formula; space group; theory; result
Hf3Mo3O16Zr2; P6_3/mmc, hexagonal; ML-r²SCAN + spin-orbit coupling; valence-band spin-splitting strength α_v 0.000 eV Å
AlF3; R-3c, rhombohedral; ML-r²SCAN + spin-orbit coupling; r2SCAN+SOC band gap 8.4 eV